Surrogate-model predictions for possibly hypothetical materials (not calculations):

Calculations on glassy Ba–Al–Si–O–N (17.7 at.% Ba, 16.8 at.% Al, 8.6 at.% Si, 50 at.% O and 6.8 at.% N) with ML-r²SCAN+rVV10 (remark: a learned potential made the glass) yield a ΔEf of -2.97 eV atom⁻¹.
Calculations on NiB on c-BN(110) with ML-r²SCAN with HSE06 band edges (remark: this method failed a lab check) yield an n-SBH of 2.91 eV.
Calculations on a (101̄4) slab of rhombohedral NiO₃Si (R3̄c) (from the bulk band edges) with ML-r²SCAN+U yield an IP of 7.85 eV.
With ML-r²SCAN+rVV10, we obtain for monolayer HfSe2 on Ir(100) a work of separation without relaxation of 1.54 J/m^2.